Values estimated by a neural network (not calculations):

We ran ML-DFT-r2SCAN on Ca<sub>2</sub>HfNb<sub>2</sub>Ge<sub>4</sub> (space group P2<sub>1</sub>) and found that its E<sub>form</sub> is -0.62 eV atom⁻¹.